Estimated by a model fitted to DFT

Q: What does surrogate r2SCAN+rVV10 give for the InTaO4(−111)/Sc(0001) interface (remark: this method failed a lab check: a work of adhesion's change between two substrates)?
A: The work of separation is 3.7 J/m².

Q: What does surrogate r2SCAN+rVV10 give for Pm-3m KMgF3(100) with a R-3m RbTmS2(10-11) overlayer?
A: The work of separation is 0.44 J/m².

Task: estimate the surrogate r2SCAN+rVV10 result for Fm-3m LaH2(110) with a P6/mmm LaCu2(10-11) overlayer.
Answer: work of separation 1.38 J/m²

Task: estimate the surrogate r2SCAN+rVV10 result for Cc Cu2SiS3(010) with a Fd-3m HfMo2(110) overlayer (remark: this method failed a lab check: work of separation).
Answer: work of separation 3.4 J/m²

Q: What does surrogate r2SCAN+rVV10 give for Pm-3m YPt3(100) with an I4/mmm ZrAl3(001) overlayer?
A: The work of separation is 6.02 J/m².

Q: What does surrogate r2SCAN+rVV10 give for Pnma Co2Si(001) with an I4/mmm Hf3Te2(001) overlayer?
A: The work of separation is 1.08 J/m².

Task: estimate the surrogate r2SCAN+rVV10 result for the Nb2O5(111)/Be(0001) interface (remark: this method failed a lab check: a work of adhesion's change between two substrates).
Answer: work of separation 1.34 J/m²

Q: What does surrogate r2SCAN+rVV10 give for Pm-3m Po(100) with a Pm-3m ScRh3(100) overlayer?
A: The work of separation is 2.3 J/m².

Q: What does surrogate r2SCAN+rVV10 give for P-31m Ta2N(11-2-1) with a P-62m TaN(11-20) overlayer?
A: The work of separation is 3.87 J/m².

Q: What does surrogate r2SCAN+rVV10 give for R-3m NaLuS2(0001) with a Cmcm NiB(111) overlayer (remark: this method failed a lab check: work of separation)?
A: The work of separation is 0.55 J/m².

Task: estimate the surrogate r2SCAN+rVV10 result for P-62m CaP(10-10) with a P-62m TaN(10-10) overlayer (remark: this method failed a lab check: work of separation).
Answer: work of separation 2.88 J/m²

Task: estimate the surrogate r2SCAN+rVV10 result for Fmmm Rb2P3(111) with a P-3m1 BaMg2Bi2(0001) overlayer.
Answer: work of separation 0.49 J/m²